Predictions of a model fitted to DFT for possibly hypothetical materials (not first-principles results)

1. ordered K0.2Na0.8Cl in C2/m: ML-r²SCAN estimated band gap 5.9 eV
2. (210) Zr7Ta2N9 surface in Fm-3m: ML-r²SCAN surface energy 2.1 J/m2
3. a-ZrO0.494N1.004: ML-r2SCAN+rVV10 (remark: a learned potential made the glass) Young's modulus 153 GPa
4. Nb16SnPb3S4 in P6/m: ML-r²SCAN energy of formation -0.4 eV/atom
5. Ba7ScCo7NiBr8O16 in Cmcm: ML-r2SCAN+U mean electron mass 21 m_e
6. ordered CdTe0.25S0.75 in Pmn21: ML-r2SCAN+rVV10 mean electron mass 0.15 m_e
7. CuIn31P31I in R3m: ML-r2SCAN+rVV10 mean electron mass 0.09 m_e
8. Ag3Sn2Ge3P6 in I-43m, substitutional C on the P site (CP): ML-r2SCAN with HSE06 band edges (remark: further charges may be stable) transition level above valence band (0/-1) 0.0 eV
9. Ba2AgAuZn in P21/m: ML-r²SCAN plasma frequency 2.6 eV
10. Zr2OsSn in P4/mmm: ML-r²SCAN bulk modulus 143 GPa
11. a-As42Sb18Se19S21 (at.%): ML-r²SCAN (remark: a learned potential made the glass) static dielectric constant 16
12. anti-anatase-structured Mo2N (100) with an In (101) overlayer: ML-r2SCAN+rVV10 (remark: this method failed a lab check) work of separation 2.1 J/m²